According to ML-r²SCAN+rVV10, the (10-1) surface of LiIn3P2S2 (space group Cm) has a surface energy σ of 0.7 J/m^2.
At the ML-DD-RSH-CAM level, a Li_{Sr} center in tetragonal Sr4SbAsO (space group I4mm) (remark: further charges may be stable) shows a (0/-1) thermodynamic transition level above the valence band edge of 0.1 eV.
At the ML-r²SCAN+rVV10 with HSE06 band edges level, vanadium phosphide (10-10) [P63/mmc] on magnesium oxide (100) [Fm-3m], coincidence cell 2 (remark: this method failed a lab check) shows an n-type Schottky barrier height of 4.9 eV.
At the ML-hybrid DFT (HSE06) level, triclinic C8Cr18N2O12Se2Sb2 (space group P-1) shows a predicted band gap of 0.3 eV.
According to ML-DFT (r2SCAN), the (20-1) face of monoclinic CsIr3Te8 (space group C2/m) has a surface energy σ of 0.2 J/m^2.
According to ML-GW (G0W0 from r²SCAN), GePd2O6 (space group Cc) has a predicted band gap of 2.1 eV.
According to ML-r²SCAN+D3, amorphous As13Se87 (remark: a learned potential made the glass) has a formation energy per atom of 0.1 eV atom⁻¹.
According to ML-r²SCAN+rVV10, Pnnm NiSb2(010) on Cmc21 ZrGeTe4(010) (remark: this method failed a lab check) has an ideal work of separation of 0.3 J/m^2.
According to ML-r²SCAN+rVV10, calcium (001) deposited on niobium pentoxide (111) (remark: this method failed a lab check) has an ideal work of separation of 2.5 J/m^2.
At the ML model of a learned potential level, amorphous Sb26Ga15Ge9Se50 shows a mass density ρ_m of 5.1 g cm⁻³.
According to ML-r²SCAN+rVV10 with HSE06 band edges, monolayer MoTe2 on Ta(100) (remark: this method failed a lab check) has an n-type Schottky barrier height of 0.7 eV.
At the ML-r²SCAN+rVV10 level, C17H20F2Sb4O3Cl (space group P1) shows a conduction-band effective mass of 4 mₑ.
At the ML-r²SCAN+rVV10 level, hexagonal ordered LaCdTe0.5Se0.5As (space group P63mc) shows a bulk modulus B of 56 GPa.
According to ML-hybrid DFT (HSE06), an O_{i} center in triclinic ordered Hf0.5Ti0.5O2 (space group P-1) (remark: further charges may be stable) has a (+1/0) thermodynamic transition level above the valence band edge of 1.2 eV.
At the ML model of a dielectric-dependent hybrid + spin-orbit coupling level, the interface of β-(Al0.125Ga0.875)2O3 with β-Al1.25In0.25Ga0.5O3, coherently strained to (−201)-oriented β-Al0.75In0.5Ga0.75O3 (remark: this method failed a lab check) shows a hole barrier from β-Al0.25Ga1.75O3 into β-Al1.25In0.25Ga0.5O3 of 0.2 eV.
According to ML-hybrid DFT (HSE06), the (10-1) face of monoclinic BaO2 (space group C2/c) (from the bulk band edges) has a valence band maximum below the vacuum level of 5.1 eV.
According to an ML model of a learned potential, amorphous As30Sb19Si14Te37 has a mass density ρ_m of 5.1 g cm⁻³.
At the ML-DFT (r2SCAN) level, orthorhombic TmCoSi2 (space group Cmcm) (remark: 4f levels left out) shows a predicted band gap of 0.0 eV.
According to ML-DFT (r2SCAN), the (10-11) surface of In3SbS8 (space group R-3) has a r2SCAN-calculated fluorine adsorption energy ΔE_F of 0.2 eV.
According to ML-DFT (r2SCAN), monoclinic Gd3Si2S8Br (space group C2/c) has a modulus of rigidity of 24 GPa.
At the ML-r²SCAN on a learned potential's paths level, silicon vacancy migration in tetragonal Zr4CrSi3 (space group I4/mcm) (path: the easiest) shows a diffusion energy barrier of 1.6 eV.
According to ML-DFT (r2SCAN), monoclinic Cu2SnSb (space group P21/m) has a bulk modulus B of 82 GPa.
At the ML-DFT (r2SCAN) level, monoclinic OsAsS (space group P21/c) shows a hole effective mass of 1.1 mₑ.
At the ML-hybrid DFT (HSE06) level, monoclinic C6H12O4S (space group P21) shows an electronic dielectric constant of 2.4.